Estimates, from a fitted model

# ML-estimated work function φ [eV]; ML-estimated total thermal conductivity [W/(m K)]; ML-estimated linear thermal expansion coefficient [10⁻⁶/K]; ML-estimated highest zone-center phonon frequency [cm⁻¹]; ML-estimated bulk modulus [GPa]
La0.74Pr0.26B6 2.63 80 6.0 1175 173
Cd2Ge 4.25 12 18 144 59
La0.32Sr0.68B6 (Pm-3m, No. 221) 2.52 29 5.5 1171 165
Al3FeO (Pm-3m, No. 221) 4.34 9 12 488 130
PbAs1.41Sb0.59Y4 3.58 2.7 12 233 70
HoB1.8O0.2 3.43 23 8 856 169
La0.1Sr0.9B6 2.94 20 5.4 1243 163
Bi1.9Sb0.1S1.85Se1.15 5.18 0.68 16 263 38.5
KBi0.18Sb0.82S2 4.30 0.8 27 336 20.0
Au6La 4.47 27 14 159 118
Cr6Si5 4.63 5.0 12 477 163
Ti0.7Zr0.3B2 (P6/mmm) 4.42 100 6.6 864 242
MnCoO2 4.74 6.5 11 498 158
PdCo0.9Cd0.1O2 5.00 90 6.8 704 210
Ba6Eu2SiSn3Ge6 2.76 0.65 16 285 38.5
InP0.8Bi0.2 4.66 3.9 5.2 322 65
GeMgO2 (R-3m, No. 166) 4.70 6.2 11 662 79
Ag3LaS3 4.68 0.51 14 284 55
SrBaGe (P4/nmm, No. 129) 2.43 0.8 17 152 28.3
Hf0.75Ta2.25Si 4.21 15 6.8 398 198
KTaSe2 2.83 3.2 13 268 69
Co3Te4 4.92 2.6 14 249 73
PrYO3 4.02 2.4 9 599 149
MgSi3 4.42 12 10 423 75
MnVSe3 4.93 1.9 14 288 49.7
Ti1.038Al1.906Li0.05Si0.006 4.36 26 13 377 108
Nb0.21Ta0.79B 4.19 62 5.8 698 291
CdSi1.6C0.4 4.30 5.0 9 701 82
La1.75Sb0.25Te1.01O1.99 4.22 2.4 13 501 71
Cl3EuH6NO 4.36 1.1 22 2395 23.4
Hf3S5 4.34 16 10 343 68
Ni0.7Cu0.3Ba 2.35 2.0 21 213 21.4